Estimates, from a fitted model

# ML-estimated static dielectric constant; ML-estimated tensile modulus [GPa]; ML-estimated bandgap [eV]; ML-estimated Debye temperature [K]; ML-estimated temperature of fusion [K]
PrSnTaO6 is 25.0 187 3.91 426 2113
Ga3YCa4S10 is 12.2 65 3.18 314 1404
Ca4Yb0.25Gd0.75B3O10 is 10.2 116 4.99 497 1817
PrZn4B3O10 is 9.8 112 3.62 425 1448
Mn3Rb3HO5 is 9.7 47.1 2.84 261 1093
Ti2ZnSr2O7 is 43.7 183 3.64 473 1805
FeZrLiSi2O8 is 11.8 162 2.82 598 1605
BaSiSeO6 is 8.7 123 5.26 442 1429
Na3B5S0.2Se0.8O8 is 6.0 74 4.70 472 1068
SbO2F (Pm-3m, cubic) is 13.7 136 3.48 394 1210
Ca0.26Sr0.74MnO3 is 40.4 215 1.76 543 1799
Zn0.06Mn2.94O4 is 12.4 139 2.12 490 1756
FeNa2RbO3 is 10.6 58 2.58 340 1180
Ag0.05Hg0.95F is 16.1 34.1 2.48 145 617
CrBa2SbO6 is 15.1 195 2.28 442 2204
MgGeP2 is 10.8 87 2.08 400 1318
YbS0.6Te0.4 (Fm-3m, cubic) is 12.9 87 1.26 231 2046
Y0.1Gd0.9AlO3 (Pnma) is 18.2 294 7.14 609 2235
Mo2CrRbO8 (P-3m1, trigonal) is 7.4 47.8 2.39 289 1345
Nb2MgS6 is 27.4 65 1.26 292 1418
Na1.8Ag0.2MoO4 (Fd-3m, cubic) is 7.2 58 3.34 356 1018
Ta3DyBa3O12 is 28.7 172 4.27 363 2019
AgAl0.1Ga0.9S2 is 8.5 57 2.74 255 1230
Na2Dy2TeB2O10 is 12.7 122 3.99 444 1637